These notes report only estimates from a machine-learned model of what the named methods would give, not calculations or measurements. Some random noise has been added.

Estimated r2SCAN predicts the dopant segregation energy (positive if the dopant prefers the semiconductor interior to every interface site) for Mg (hcp) on Si(110) with As on the Si sublattice at the interface (remark: an idealized interface) to be -1.0 eV.
For Pt at an interstitial site where amorphous Ga2O3 meets Ge(001) (remark: an idealized interface; a learned potential made the glass), the estimated r2SCAN segregation energy (negative when the best interface site is more stable than a site inside the semiconductor) is -1.1 eV.
Checked the estimated r2SCAN interfacial dopant segregation energy for Ge at a site normally held by Si placed at the amorphous Ta0.7Ga0.3O2.2-on-Si(001) interface (remark: an idealized interface; a learned potential made the glass) and got 0.2 eV.
Property: interfacial segregation energy; system: the Be_Ge substitutional defect at the plane of contact between TaSi2 and Ge(110) (remark: an idealized interface); estimated r2SCAN value: -0.3 eV.
Method: estimated r2SCAN; property: bulk-to-interface segregation energy; structure: an extra Au atom between lattice sites at the buried interface of Re-covered SiGe(110) (remark: an idealized interface); value: -1.8 eV.
